# Estimates from a network trained on simulations for materials that may not exist

ML-r²SCAN gives a neutral vanadium-site vacancy (v_V) in VCu₃Te₂S₂ (space group P-1, No. 2) (at the V-rich extreme) an energy of formation of 4.46 eV.
ML-r²SCAN gives a neutral Lu-site vacancy (VLu) in Lu₄Sr₃O₉ (space group R32, No. 155) (at the Lu-rich extreme) an energy of formation of 12.74 eV.
ML-r²SCAN gives a neutral O-site vacancy (VO) in TaInCaO₅ (space group Amm2, No. 38) (at the O-rich extreme) an energy of formation of 3.80 eV.
ML-r²SCAN gives a neutral In vacancy in InAlP2 (space group P-4m2) (In-rich) an energy of formation of 4.72 eV.
ML-r2SCAN+rVV10 gives a neutral Te vacancy in BiTe (space group Fm-3m) (Te-rich) an energy of formation of 0.54 eV.
ML-r2SCANh gives a neutral O vacancy in MgHfSi3O9 (space group R-3) (O-rich) an energy of formation of 6.34 eV.
ML-r²SCAN gives a neutral Ni-site vacancy (VNi) in Ni₁₂Tm₂Sb₇ (space group P-6, No. 174) (at the Ni-rich extreme) an energy of formation of -0.10 eV.
ML-r²SCAN gives a neutral vanadium-site vacancy (v_V) in VGa₂CuN₄ (space group Pm, No. 6) (at the V-rich extreme) an energy of formation of 6.62 eV.
ML-r²SCAN gives a neutral Al-site vacancy (VAl) in sodium aluminum molybdate (space group C2/c, No. 15) (at the Al-rich extreme) an energy of formation of 12.80 eV.
ML-r²SCAN gives a neutral Mn-site vacancy (VMn) in TiNiSi-type CoMnGe (at the Mn-rich extreme) an energy of formation of 1.59 eV.
ML-r²SCAN predicts that a neutral Mo vacancy in TaMo2Te6 (space group C2/m) (Mo-rich) has an energy of formation of 2.61 eV.
ML-r²SCAN predicts that a neutral Mg-site vacancy (VMg) in Cu₂PtMg (space group I-4m2, No. 119) (at the Mg-rich extreme) has an energy of formation of 2.07 eV.
ML-r²SCAN predicts that a neutral O vacancy in PbSn15O32 (space group Fd-3m) (O-rich) has an energy of formation of 2.80 eV.
ML-r²SCAN gives a neutral O-site vacancy (VO) in W₂RaBaO₆ (space group Cmcm, No. 63) (at the O-rich extreme) an energy of formation of 5.61 eV.
ML-r²SCAN gives a neutral O-site vacancy (VO) in BiGaB₂O₆ (space group R-3, No. 148) (at the O-rich extreme) an energy of formation of 5.75 eV.
ML-r²SCAN predicts that a neutral Ta-site vacancy (VTa) in TaY₃O₇ (space group Cmcm, No. 63) (at the Ta-rich extreme) has an energy of formation of 16.11 eV.